Machine-learning estimates, not calculations

I4<sub>1</sub>md NbAs (101)/Imma Zn<sub>2</sub>SnO<sub>4</sub> (101) [spinel (111)] was studied in ML-r2SCAN+rVV10 (remark: this method failed a lab check: work of separation), where its work of separation equals 1.43 J/m^2.
Within ML-r2SCAN+rVV10, Pnma PtSi (100)/R-3m HgIn (01-12) is found to have a work of separation of 1.87 J/m^2.
Within ML-r2SCAN+rVV10, I4/mmm TiAl<sub>3</sub> (001)/P6<sub>3</sub>/mmc CuS (0001) is found to have a work of separation of 2.84 J/m^2.
Within ML-r2SCAN+rVV10, Fm-3m Pb (110)/P-3m1 CaI<sub>2</sub> (0001) (remark: this method failed a lab check: work of separation) is found to have a work of separation of 0.21 J/m^2.